Calculated results with some random noise added

alpha-GaN, complex of one C atom in place of a host N atom and one As atom in place of a host N atom at nearest-neighbour separation
functional: approximate HSE06
location of ε(+2/+1) above the valence band edge: 0.17 eV

HfZrO4 (Pc), N at a site normally held by O in the first coordination shell of a vacancy left by a missing O atom, an ordered alloy
functional: approximate HSE06
remark: a level of N_O–v_O may be missing
ε(-1/-2) − E_V: 4.65 eV

α-Al2O3, interstitial H beside Cl on the O site
functional: approximate HSE06
E(+2/0) − E_VBM: 5.07 eV

monoclinic HfO2, C on O's site next to Sr on Hf's site
functional: approximate HSE06
-1/-2 thermodynamic level (from VBM): 3.99 eV

bixbyite In2O3 (Ia-3), Zn on the In sublattice immediately neighbouring the In monovacancy
functional: approximate HSE06
remark: the host may rearrange around Zn_In–v_In(+1); the host may rearrange around Zn_In–v_In(0)
transition level above valence band (+1/0): 0.81 eV